SnAs2F14 in Ccce | ML-r²SCAN+rVV10 | hole effective mass 17 m₀
PH4ZnF3 in P2_1/c | ML-r²SCAN+rVV10 | hole effective mass 2.5 m₀
Sn6H10N8O8Zn3 in P21/c | ML-r²SCAN+rVV10 | hole effective mass 4 m₀
SrAcMgAsO6 in P4/nmm | ML-DFT (r2SCAN) | hole effective mass 2.0 m₀
NeTlP3 in P6_3mc | ML-DFT (r2SCAN) | hole effective mass 0.5 m₀
YCuZnAs2 in P3m1 | ML-DFT (r2SCAN) | hole effective mass 0.27 m₀
C13H17N3O in P21 | ML-r²SCAN+rVV10 | hole effective mass 10 m₀
Ti3O4Cl in Cmcm | ML-r²SCAN+U | hole effective mass 8 m₀
Na9PrMg6H24 in P4/mcc | ML-DFT (r2SCAN) | hole effective mass 1.3 m₀
ordered Sn0.5Ge0.5S2 in P3_221 | ML-r²SCAN+rVV10 | hole effective mass 2.4 m₀
Li3Sb in P6_3/mmc | ML-r²SCAN+rVV10 | hole effective mass 0.6 m₀
LaLuTe3 in P2_1/m | ML-r²SCAN+rVV10 | hole effective mass 0.5 m₀